Surrogate-model predictions

Formula; System; Theory; Remark; (1+/0) CTL above the VBM [eV]
hexagonal GeO2; (Hf_{Ge}–Na_{Ge}) defect complex; ML-HSE06; shallow levels aren't counted; 1.45